Estimates, from a fitted model

compound | ML-estimated high-frequency permittivity
Pb₁.₈₃Co₀.₁Nb₁.₉O₆.₃₉, 5.7
Na₂ZrSnO₅ (P2₁/c), 3.4
EuHgGeS₄, 5.8
MgAs3, 11
Rb₆AlIn₂Sb₃P₂, 6.7
PdBr, 7.5
K3Zn12CdSiP11, 9
Ba2CdI6, 4.2